AgCuCrCl6 [C2/c] by ML-r²SCAN+U -> transverse sound velocity 1.81 km s⁻¹